Machine-learning estimates, not calculations

| Crystal | Symmetry | Case | Method | Result |
|---|---|---|---|---|
| quartz (SiO2) | P3221 | 1NN complex of the B_Si substitutional defect with the O interstitial | estimated HSE06 | neutral complex dissociation energy 1.99 eV |
| monoclinic ZrO2 | P21/c | Be on Zr's site next to Ta on Zr's site | estimated HSE06 | binding energy at E_F = mid-gap 0.6 eV |